Properties predicted by machine learning for possibly hypothetical materials (not first-principles results):

compound  space group  case  method  remark  result
In27.3Sn10.6O62.1 glass  -  -  ML-r²SCAN+rVV10  a learned potential made the glass  density 6.81 g/cm³
Zn13.6Sn13.2In13.2O59.9 glass  -  -  ML-r²SCAN+rVV10  a learned potential made the glass  Young's modulus 111 GPa
Mg9Ta2Zn3Sb4N18  P1  temperature: 300  ML-r2SCAN meta-GGA  -  mean lattice thermal conductivity with one isotope of each element at 300 K by the Boltzmann equation in r2SCAN 27.4 W/(m K)
amorphous Al40Y37N23 oxynitride with 20% N  -  -  ML-r²SCAN+rVV10  a learned potential made the glass  formation energy -2.85 eV/atom
tin-indium-tellurium glass (45 at.% Sn, 19 at.% In and 36 at.% Te)  -  -  ML-r²SCAN+rVV10  a learned potential made the glass  formation energy -0.07 eV/atom
PbZrO3/La0.5Bi0.5GaO3 heterojunction, coherently strained to (001)-oriented PrScO3  -  -  an ML model of a dielectric-dependent hybrid+SOC  this method failed a lab check  hole barrier from the first layer into the second 0.33 eV
trigonal Ca1 Cd1 Cl6 Mg1  P-31c, No. 163  -  ML-r²SCAN+rVV10  -  mean electron mass 0.55 electron masses
Sc2NiGe  Amm2  neutral Ni vacancy, Ni-rich  ML-r2SCAN meta-GGA  -  defect formation energy 0.95 eV
monoclinic Cr1 Cu1 O4 Pt1  Pc, No. 7  -  ML-r²SCAN+U  -  bulk modulus 201 GPa
Ni(001) on B-ended ReB2(0001) (rhenium diboride structure)  -  -  ML-r²SCAN+rVV10  this method failed a lab check  work of separation 4.15 J/m²
(100)-oriented monoclinic Bi3 In1 S6 surface  Cm, No. 8  -  ML-r²SCAN+rVV10  -  surface energy 0.39 J/m²
rhombohedral H1 I1 Te1 Th1  R3m, No. 160  -  ML-r²SCAN+rVV10  -  energy of formation -1.25 eV per atom
Au(001) on NbC(110) (rock salt structure)  -  -  ML-r²SCAN+rVV10  this method failed a lab check  work of separation 2.83 J/m²
NbPd3 on a CdS (000-1) substrate  -  -  ML-r²SCAN with HSE06 band edges  this method failed a lab check  electron barrier 0.49 eV
amorphous SiO2/HfO2 with a mixed-oxide dipole layer (75% Nb, 25% Ge)  -  -  ML-r2SCAN meta-GGA  a learned potential made the glass; this method failed a lab check; the HfO2 is largely crystalline  threshold shift -0.188 V
monoclinic Ga1 O5 Sr1 Ta1  C2/c, No. 15  -  ML-r2SCAN meta-GGA  -  mean electron mass 0.86 electron masses
tetragonal Mg2 Pt9 Ta1  P4/mmm, No. 123  -  ML-r2SCAN meta-GGA  -  shear modulus 100 GPa
W12.1Te10.8Zr6.4B4.4O44.4N21.9 glass  -  -  ML-r²SCAN with HSE06's shift  a learned potential made the glass; this method failed a lab check  predicted Tauc gap 3.02 eV
TaRu (101)/InSb (110) contact  -  -  ML-r²SCAN+rVV10 with HSE06 band edges  this method failed a lab check  electron barrier -0.34 eV
(041)-oriented orthorhombic lithium tetrahydrogallate surface  Cmcm, No. 63  -  ML-r2SCAN meta-GGA  -  surface energy 0.14 J/m²
InAlSb (In fraction 0.3125)/In0.125Ga0.875As0.875Sb0.125 heterojunction, coherently strained to (001)-oriented In0.375Al0.625As  -  -  ML-HSE06+SOC  this method failed a lab check  hole barrier from the first layer into the second 0.57 eV
I-42d AgAlTe2(101) on Fm-3m CrN(100)  -  -  ML-r²SCAN+rVV10 with HSE06 band edges  -  valence offset (film less substrate) 0.32 eV
cubic Ca3 Mg1 O4  Fm-3m, No. 225  Mg_i diffusion, ion charge: 2, path: the easiest  ML-r²SCAN on a learned potential's paths  -  migration barrier 1.09 eV
GaP with an amorphous La0.9Y0.1O1.5 overlayer  -  -  ML-r²SCAN with hybrid band edges  a learned potential made the glass; this method failed a lab check  electron barrier 1.27 eV